Si3La10 [P21] by ML-HSE06 -> estimated band gap 0.00 eV
Cd2K2Te3 [P41212] by ML-HSEsol -> estimated band gap 2.01 eV
Lu2Ag3SbSe6 [C2/m] by ML-HSE06 -> estimated band gap 1.25 eV
Bi6NbMg27KTe20 [P4] by ML-HSE06 -> estimated band gap 1.10 eV